Estimates from a network trained on simulations for real and hypothetical materials (not calculations).

With ML-r2SCAN meta-GGA, we obtain for the TiZr/a-HfO2 interface, interfacial oxygen 2 nm⁻² (remark: a learned potential made the glass) an unrelaxed interfacial separation energy per unit area of 3.98 J/m^2.
Calculations on the largely disordered IrLu/a-Al2O3 interface with ML-r2SCAN meta-GGA (remark: a learned potential made the glass) yield an unrelaxed interfacial separation energy per unit area of 4.15 J/m^2.
With ML-r2SCAN meta-GGA, we obtain for MgSi on amorphous HfSiO4 (remark: a learned potential made the glass) an unrelaxed interfacial separation energy per unit area of 1.72 J/m^2.
Calculations on CoSb on amorphous HfO2 with ML-r2SCAN meta-GGA (remark: a learned potential made the glass) yield an unrelaxed interfacial separation energy per unit area of 0.18 J/m^2.
With ML-r2SCAN meta-GGA, we obtain for the Cr3Ni/a-ZrO2 interface (remark: a learned potential made the glass) an unrelaxed interfacial separation energy per unit area of 2.87 J/m^2.
With ML-r2SCAN meta-GGA, we obtain for the Hf3Ta/a-HfSiO4 interface, interfacial oxygen 2 nm⁻² (remark: a learned potential made the glass) an unrelaxed interfacial separation energy per unit area of 2.75 J/m^2.
Calculations on the crystalline TaZrN2/a-HfO2 interface with ML-r2SCAN meta-GGA (remark: a learned potential made the glass) yield an unrelaxed interfacial separation energy per unit area of 1.23 J/m^2.
With ML-r2SCAN meta-GGA, we obtain for HfAu on amorphous HfO2 (remark: a learned potential made the glass) an unrelaxed interfacial separation energy per unit area of 3.26 J/m^2.
With ML-r2SCAN meta-GGA, we obtain for AlY on amorphous ZrO2 (remark: a learned potential made the glass) an unrelaxed interfacial separation energy per unit area of 3.49 J/m^2.
Calculations on the crystalline Ti3Au/a-ZrO2 interface, interfacial oxygen 4.5 nm⁻² with ML-r2SCAN meta-GGA (remark: a learned potential made the glass) yield an unrelaxed interfacial separation energy per unit area of 4.16 J/m^2.
With ML-r2SCAN meta-GGA, we obtain for the crystalline Zr3ScN4/a-Al2O3 interface, interfacial oxygen 2 nm⁻² (remark: a learned potential made the glass) an unrelaxed interfacial separation energy per unit area of 3.46 J/m^2.
Calculations on the Cr3Mo/a-ZrO2 interface with ML-r2SCAN meta-GGA (remark: a learned potential made the glass) yield an unrelaxed interfacial separation energy per unit area of 3.18 J/m^2.